1. Mg16HfAl12 in R3m, (02-21) surface: ML-DFT (r2SCAN) E_ad of S using r²SCAN -2.7 eV
2. HfNb5N3 in Cmmm, (010) surface: ML-BEEF-vdW, on RPBE's structures CO adsorption energy (BEEF-vdW) -2.5 eV
3. Ag2Se in Cmcm, (010) surface: an ML model of the study of adsorption in HSE06+D4 (starting from r2SCAN's structures) ΔE_ads(CO) at the HSE06-D4 level -0.2 eV
4. CeCoB in Pnma, orthorhombic, (101) facet: ML-RPBE ΔE_N (RPBE) -1.5 eV
5. Ca4Al4Cu3Ag in Imma, orthorhombic, (100) facet: an ML model of the study of adsorption in HSE06+D4 (starting from r2SCAN+rVV10's structures) O* adsorption energy ΔE_ads (hybrid DFT, HSE06+D4) -2.4 eV
6. SrYCuS3 in Cmcm, orthorhombic, (010) facet: ML-RPBE ΔE_O (RPBE) 1.4 eV
7. AlMoO3 in Pnma, (121) surface: ML-RPBE ΔE_H (RPBE) -0.7 eV
8. ZrMoN in P4/mmm, tetragonal, (113) facet: an ML model of the study of adsorption in HSE06 (starting from r2SCAN's structures) hybrid-DFT (HSE06) adsorption energy for *H -1.0 eV